Estimates from a network trained on simulations for real and hypothetical materials.

film of orthorhombic MgTe2O5 (010) on fluorite CaF2 (110) by ML-r2SCAN+rVV10 => interface dipole 1.20 eV
Mg3Ag2P5Rh3 (space group Cmme) by ML-r²SCAN => interband ε2 (5 eV) 8.7
Cs2Ag2ZrSe4 (space group P4bm) by ML-r2SCAN+rVV10 => electron mass (along c) 0.60 m_e
Na4MgSn2S6 (space group C2/c) by ML-r²SCAN => distance to the next valence band 0.025 eV
Bi3AlO6 (space group Cmc21) by ML-r2SCAN shifted to the HSE06 gap => onset of direct absorption at 10 per μm 4.12 eV
Mg4NiZn (space group I4/mcm) by ML-r²SCAN => colour CIELAB (L*) 88.4
Gd7YO12 (space group I212121) by ML-r²SCAN => highest longitudinal phonon frequency at gamma 578 cm-1
ScZr2Mn (space group I4/mmm) by ML-r²SCAN => interband ε2 (1 eV) 43.3